Properties predicted by machine learning for known or invented materials (not calculations):

compound  theory  valence band offset of MgBr2 with respect to AlN [eV]
trigonal magnesium bromide (0001)/hexagonal aluminum nitride (10-10)  ML-r2SCAN+rVV10 with HSE06 band edges  -1.46